A fitted model's guesses for possibly hypothetical materials (not calculations).

formula	symmetry	method	result
Ti4Ga12Cu7Ni	P-4m2	ML-DFT-r2SCAN	formation energy -0.3 eV/atom
Co(0001) on KTaO3(110) (cubic perovskite structure)	-	ML-r2SCAN+rVV10 with HSE06 band edges	Schottky barrier height for electrons -0.3 eV
Si6H8KN5O2	C2/c	ML-r2SCAN+rVV10	hole eff. mass 6 m₀
Rb16H8S7I8O	Cc	ML-r2SCAN+rVV10	CBM effective mass 0.4 m₀